Output of a DFT surrogate for known or invented materials:

When amorphous Al2O3 with a crystalline ZrC metal gate is calculated with ML-DFT-r2SCAN (remark: a learned potential made the glass; this method failed a lab check), the effective gate work function φ_m,eff is 4.32 eV.
We ran ML-r2SCAN+rVV10 on Fm-3m Ni(111) on I-42d CuGaSe2(103) (remark: this method failed a lab check) and found that its interface separation energy is 1.99 J/m^2.
We ran ML-r2SCAN+rVV10 with HSE06 band edges on rhombohedral RbSmO2(10-14) contacted by cubic LaRu2(110) (remark: this method failed a lab check; 4f levels left out) and found that its n-type barrier height is 1.13 eV.
We ran ML-DFT-r2SCAN on Gd3Si5 on 3C-SiC(110) and found that its interfacial energy is 2.04 J/m^2.